Estimated by a model fitted to DFT

1. orthorhombic TiSi(210) on top of cubic Cu(100): ML-r2SCAN+rVV10 work per unit area to separate the interface into two free surfaces 3.15 J m-2
2. interface between La(001) and baddeleyite-structured ZrO2(−111): ML-r2SCAN+rVV10 (remark: this method failed a lab check: a work of adhesion's change between two substrates) reversible work per unit area to separate the interface into two free surfaces 1.49 J m-2
3. orthorhombic CoGe2(111) on top of tetragonal SrZnF4(001): ML-r2SCAN+rVV10 (remark: this method failed a lab check: work of separation) work per unit area to separate the interface into two free surfaces 0.41 J m-2
4. trigonal La2O3(01-11) on top of cubic Ho2O3(110): ML-r2SCAN+rVV10 work per unit area to separate the interface into two free surfaces 1.55 J m-2